ML estimates for real and hypothetical materials

ML-DFT-r2SCAN run on ruthenium containing dissolved lead at 750 kelvin finished: grain boundary segregation free energy = -1.0 eV
ML-DFT-r2SCAN run on ScMg4Ga5 (P4/mmm) finished: compression modulus = 61 GPa